Machine-learning estimates, not calculations

ML-HSE06 predicts that Sc occupying one Hf site adjacent to Si occupying one Hf site in monoclinic HfO2 (P21/c) has a binding energy with the Fermi level at mid-gap of 0.25 eV.